1. gallium silver mercury iodide (GaAg$_{5}$Hg$_{4}$I$_{14}$) in P6/mmm, #191: ML-HSE06 estimated energy gap 1.89 eV
2. copper antimonide (Cu$_{3}$Sb$_{2}$) in C2/m, #12: ML-HSE06 estimated energy gap 0.00 eV
3. BaYHg$_{2}$O$_{6}$ in R$\bar{3}$, #148: ML-HSE06 estimated energy gap 0.00 eV
4. SnSc$_{4}$Y$_{2}$Ge$_{2}$S$_{3}$ in P4/nmm, #129: ML-HSE06 estimated energy gap 0.00 eV
5. barium mercury oxide (Ba$_{7}$HgO$_{8}$) in Cmce, #64: ML-HSE06 estimated energy gap 2.83 eV
6. indium tin oxide (In$_{2}$SnO$_{2}$) in Pbcm, #57: ML-HSE06 estimated energy gap 0.00 eV
7. TiAl$_{2}$SiAg$_{2}$Se$_{8}$ in P2$_{1}$/c, #14: ML-HSE06 estimated energy gap 1.70 eV
8. Ag4CuI5 in P-1: ML-HSE06 estimated energy gap 2.46 eV
9. Ca16RuSi7O32 in P1: ML-HSE06 estimated energy gap 2.67 eV
10. TiBa$_{18}$Ge$_{2}$O$_{6}$ in Cmcm, #63: ML-HSE06 with spin-orbit coupling estimated energy gap 0.00 eV
11. yttrium hafnium sulfide (Y$_{16}$Hf$_{2}$S$_{23}$) in P1, #1: ML-HSE06 estimated energy gap 0.37 eV
12. sodium arsenide (Na$_{3}$As) in Pnma, #62: ML-HSE06 estimated energy gap 0.66 eV
13. tin bismuth antimonide (Sn$_{3}$Bi$_{2}$Sb$_{6}$) in R$\bar{3}$m, #166: ML-HSE06 with spin-orbit coupling estimated energy gap 0.00 eV
14. Nb$_{3}$Ru$_{5}$Au$_{10}$ intermetallic in P4/mmm, #123: ML-HSE06 estimated energy gap 0.00 eV
15. gallium rhodium cobalt oxide (Ga$_{16}$RhCo$_{7}$O$_{32}$) in Cm, #8: ML-HSE06 estimated energy gap 2.40 eV
16. AmTlS$_{2}$F in P2$_{1}$/m, #11: ML-HSE06 estimated energy gap 0.00 eV